Estimated by a model fitted to DFT

monoclinic ZrO$_2$, P-Ni pair ($\mathrm{P_{O}}$–$\mathrm{Ni_{i}}$) by surrogate HSE06 => association energy for ($\mathrm{P_{O}}$–$\mathrm{Ni_{i}}$)$^{5+}$ from $\mathrm{P_{O}}^{3+}$ + $\mathrm{Ni_{i}}^{2+}$ (energy released on pairing) 0.29 eV